Rough figures, taken from calculations and perturbed at random.

Approximate DFT-r2SCAN E<sub>seg</sub> (relative to bulk In<sub>0.5</sub>Al<sub>0.5</sub>P) for substitutional Sc on the Al, Ga or In site at the In<sub>0.5</sub>Al<sub>0.5</sub>P/In<sub>0.5</sub>Ga<sub>0.5</sub>P(001) heterointerface (0.78×10¹⁴ per cm²): -0.1 eV.
Method: approximate DFT-r2SCAN; property: E<sub>seg</sub> (relative to bulk GaAs); structure: Na (interstitial) at the boundary between the GaAs layer and the underlying Ge(001) (0.78×10¹⁴ per cm²); value: -0.23 eV.
The approximate DFT-r2SCAN value of the binding energy for (Va<sub>B</sub>-H<sub>i</sub>)<sup>2-</sup> formed from Va<sub>B</sub><sup>1-</sup> + H<sub>i</sub><sup>1-</sup> (> 0 is attractive) for a vacancy of B next to interstitial H in cubic BAs (F-43m) is 2.9 eV.
For diffusion of the S<sub>O</sub>-Va<sub>O</sub> complex in zirconium orthosilicate (ZrSiO<sub>4</sub>) (I4<sub>1</sub>/amd, zircon-type, doubly positive), we find the approximate DFT-HSE06 3D migration energy barrier E<sub>m</sub> to be about 2.93 eV.
Within approximate PBE0, the (2−/4−) CTL above the VBM for a Ga substitutional on Hf neighboring an Al substitutional on Zr in HZO (HfZrO<sub>4</sub>) (Pc, an ordered alloy) (remark: some electrons of Al_Zr–Ga_Hf(-4) may be the host's own; the host may rearrange around Al_Zr–Ga_Hf(-4)) comes to about 5.40 eV.
Estimated segregation energy per point defect for a Σ3(112) tungsten grain boundary with carbon segregated to interstitial site 1 (approximate r2SCAN (Ansatz, relaxing)): about -2.02 eV.
If you need the metastable (1−/2−) CTL below the CBM for In on Hf's site next to interstitial F in monoclinic HfO2 (P21/c) (remark: In_Hf–F_i can rearrange into a lower defect), approximate DFT-HSE06 gives 3.33 eV.
Checked the approximate DFT-r2SCAN segregation energy from bulk Si for an interfacial B_Ge or B_Si defect in the Si<sub>0.5</sub>Ge<sub>0.5</sub>/Si(111) heterostructure (1.95×10¹⁴ per cm²) (remark: the alloy is an ordered stand-in) and got -0.3 eV.
Note on interstitial Pt diffusion in copper(I) oxide (Cu<sub>2</sub>O) (Pn-3m, cuprite, net charge 0) (remark: The lowest form's or the saddle's largest moves, in the smaller cell and then in HSE06, add up to over 0.8 Å, so HSE06's value is less sure): 3D migration energy barrier E<sub>m</sub> with approximate DFT-r2SCAN is about 0.32 eV.
